# Approximate values from a learned model for possibly hypothetical materials (not calculations)

Formula & Symmetry & Functional & Imaginary dielectric function ε$_{2}$ (interband only) at 1.5 eV \\
\hline
ZrReCo4 & F-43m & ML-r2SCAN & 36.7 \\
tetragonal Cs$_{2}$Mn$_{2}$TcC$_{19}$ & No. 99 & ML-r2SCAN & 2.13 \\
rhombohedral ordered HgTe$_{0.5}$Se$_{0.5}$ & No. 160 & ML-r2SCAN+rVV10 & 5.86 \\
orthorhombic GaLa$_{3}$Ru & No. 47 & ML-r2SCAN & 27.3 \\